Estimated by a model fitted to DFT

estimated r²SCAN+rVV10 run on P6/mmm LaGa2(10-11) on Fm-3m PbTe(111) (remark: this method failed a lab check: work of separation) finished: work of separation = 0.92 J/m²
estimated r²SCAN+rVV10 run on P63/mmc Hf(0001) on F-43m CdTe(111)B (remark: this method failed a lab check: work of separation) finished: work of separation = 2.22 J/m²
estimated r²SCAN+rVV10 run on ScPt3(100) (Pm-3m) on copper(I) sulfide (101) (P4_32_12) (remark: this method failed a lab check: work of separation) finished: work of separation = 2.29 J/m²
estimated r²SCAN+rVV10 run on NbAu2(11-20) (P6/mmm) on ScAlN2(010) (Pmc2_1) [wurtzite (10-10)] (remark: this method failed a lab check: work of separation) finished: work of separation = 2.38 J/m²
estimated r²SCAN+rVV10 run on I-42d CuPN2(100) on Fm-3m K2Pt(111) finished: work of separation = 1.74 J/m²
estimated r²SCAN+rVV10 run on P-3m1 Ni2In3(10-10) on P63/mmc Cr2AlC(0001) finished: work of separation = 3.54 J/m²
estimated r²SCAN+rVV10 run on ruthenium diboride (110) (Pmmn) on nickel subsulfide (10-11) (R32) finished: work of separation = 2.03 J/m²
estimated r²SCAN+rVV10 run on dititanium oxide (01-11) (P-3m1) on aluminum(111) (Fm-3m) finished: work of separation = 2.52 J/m²
estimated r²SCAN+rVV10 run on Cmcm HfSi2(010) on I41/a BaWO4(112) (remark: this method failed a lab check: work of separation) finished: work of separation = 0.97 J/m²
estimated r²SCAN+rVV10 run on R-3m PtCoO2(01-12) on Pm-3m KZnF3(110) (remark: this method failed a lab check: work of separation) finished: work of separation = 0.75 J/m²
estimated r²SCAN+rVV10 run on Sc5Ge3(0001) (P6_3/mcm) on silver(111) (Fm-3m) finished: work of separation = 2.1 J/m²
estimated r²SCAN+rVV10 run on PtSb(10-10) (P6_3/mmc) on SrNbO3(010) (Pnma) finished: work of separation = 1.42 J/m²
estimated r²SCAN+rVV10 run on manganese aluminum (001) (P4/mmm) on potassium aurate (010) (Pmmm) (remark: this method failed a lab check: work of separation) finished: work of separation = 0.24 J/m²
estimated r²SCAN+rVV10 run on Fm-3m Pb(100) on Cmcm HfSi2(001) finished: work of separation = 1.34 J/m²
estimated r²SCAN+rVV10 run on Sb(0001) on Mo-ended MoB2(0001) (rhombohedral MoB2 structure) (remark: this method has passed no lab check, and failed one on pairs that react) finished: work of separation = 2.03 J/m²
estimated r²SCAN+rVV10 run on Fm-3m YSb(100) on I-42m Cu2CdSiTe4(001) (remark: this method failed a lab check: work of separation) finished: work of separation = 0.99 J/m²
estimated r²SCAN+rVV10 run on Ta5Ge3(110) (I4/mcm) on silver(110) (Fm-3m) finished: work of separation = 2.54 J/m²
estimated r²SCAN+rVV10 run on potassium(111) (Im-3m) on ThNi2(10-10) (P6/mmm) finished: work of separation = 1.27 J/m²
estimated r²SCAN+rVV10 run on trinickel silicide (111) (Pm-3m) on tantalum(100) (Im-3m) finished: work of separation = 4.58 J/m²
estimated r²SCAN+rVV10 run on silicon(111) (Fd-3m) on chromium(III) chloride (0001) (R-3) finished: work of separation = 0.29 J/m²
estimated r²SCAN+rVV10 run on thorium monophosphide (100) (Fm-3m) on lanthanum oxychloride (001) (P4/nmm) (remark: this method failed a lab check: work of separation) finished: work of separation = 0.98 J/m²
estimated r²SCAN+rVV10 run on P6/mmm BaAg5(0001) on R-3 Ba2BiSbO6(0001) (remark: this method failed a lab check: work of separation) finished: work of separation = 1.22 J/m²
estimated r²SCAN+rVV10 run on copper(111) (Fm-3m) on TbMg(100) (Pm-3m) finished: work of separation = 2.69 J/m²
estimated r²SCAN+rVV10 run on Nb3Au(110) (Pm-3n) on divanadium carbide (110) (Pbcn) finished: work of separation = 5.67 J/m²
estimated r²SCAN+rVV10 run on P4/nmm Ta2Se(001) on P63/mmc Ta2AlC(0001) finished: work of separation = 1.85 J/m²
estimated r²SCAN+rVV10 run on TiRe(110) (Pm-3m) on Ca2AsI(10-14) (R-3m) (remark: this method failed a lab check: work of separation) finished: work of separation = 1.86 J/m²
estimated r²SCAN+rVV10 run on YMg(110) (Pm-3m) on dititanium oxide (01-11) (P-3m1) finished: work of separation = 2.26 J/m²
estimated r²SCAN+rVV10 run on Co2MnAl(110) (Fm-3m) on Ta4AlC3(0001) (P6_3/mmc) finished: work of separation = 4.67 J/m²
estimated r²SCAN+rVV10 run on scandium chloride (0001) (R-3) on SnSb2Te4(0001) (R-3m) finished: work of separation = 0.15 J/m²
estimated r²SCAN+rVV10 run on niobium arsenide (001) (I4_1md) on scandium arsenide (100) (Fm-3m) finished: work of separation = 2.77 J/m²
estimated r²SCAN+rVV10 run on Cr5B3(101) (I4/mcm) on bismuth dioxide (100) (C2/c) (remark: this method failed a lab check: work of separation) finished: work of separation = 3.28 J/m²
estimated r²SCAN+rVV10 run on lanthanum oxyfluoride (100) (P4/nmm) on cobalt chromite (110) (Fd-3m) finished: work of separation = 1.57 J/m²